# Surrogate-model predictions for materials that may not exist

We ran ML-r2SCAN on AsO2I [Pna21] and found that its formation energy is -0.8 eV/atom. When Bi on Ca's site in Ca3Al2As4 [C2/c] is calculated with ML-DD-RSH-CAM (remark: further charges may be stable), the transition level above valence band (0/-1) is 1.2 eV. We ran ML-r2SCAN on monoclinic Pd<sub>3</sub>AuBi [C2/c] and found that its predicted band gap is 0.0 eV. We ran ML-r²SCAN with hybrid band edges on amorphous Pr0.5Si0.5O0.39N0.91 on GaN (remark: a learned potential made the glass; this method failed a lab check; 4f levels left out) and found that its electron barrier is 1.2 eV. When amorphous Ge37Sb22S26Se15 is calculated with ML-r²SCAN+rVV10 (remark: a learned potential made the glass), the formation energy is -0.1 eV/atom. We ran ML-r²SCAN+rVV10 on glassy Hf<sub>10.8</sub>Ta<sub>10.1</sub>Sr<sub>8.4</sub>Nb<sub>4.4</sub>O<sub>66.3</sub> (remark: a learned potential made the glass) and found that its Young's modulus is 89 GPa. When the (210) surface of BaS [Pm-3m] is calculated with ML-r²SCAN+rVV10, the surface energy is 0.6 J/m2. We ran ML-r2SCAN on Y3Ge5 on AlN(10-10) and found that its interface energy is 1.4 J/m². We ran ML-r²SCAN+U on orthorhombic Mo<sub>2</sub>WN<sub>2</sub>O<sub>4</sub> [Cmc2<sub>1</sub>] and found that its bulk modulus is 193 GPa. We ran ML-HSE06 on monoclinic KMnGe<sub>2</sub>O<sub>6</sub> [C2/c] and found that its electronic permittivity is 3.5. We ran ML-r²SCAN+rVV10 on monolayer arsenene on Pt(100) and found that its unrelaxed work of separation is 2.3 J/m². We ran ML-r²SCAN+U on rhombohedral Ba<sub>2</sub>RaCu<sub>3</sub>O<sub>6</sub> [R-3m] and found that its predicted band gap is 0.8 eV. We ran ML-r²SCAN with HSE06 band edges on N on O's site in Sn7GeO16 [Immm] (in the growth that favours it most) (remark: further charges may be stable) and found that its formation energy with Fermi level in mid gap is 2.7 eV. We ran ML-r2SCAN on melt-quenched amorphous MnNbB (atomic ratio Mn:Nb:B = 64:16:20) (remark: a learned potential made the glass; the modulus is about 15% above a fully relaxed glass's) and found that its Young's modulus is 140 GPa. When Cd and Zn on each other's sites in CdZnSi2As4 [I-4] (charge: 0) is calculated with ML-r2SCAN, the energy to exchange two nearby atoms is 0.0 eV. When a trigonal GeO<sub>2</sub>(10-10)/orthorhombic Tl<sub>2</sub>BeF<sub>4</sub>(100) junction is calculated with ML-r²SCAN+rVV10 with HSE06 band edges, the valence offset (film less substrate) is -1.7 eV.